Estimated by a model fitted to DFT

formula	method	remark	separation work [J m-2]
Ce(001) on Ti-ended Ti5Si3(0001) (Mn5Si3 structure)	ML-predicted r²SCAN+rVV10	this method has passed no lab check, and failed one on pairs that react	2.71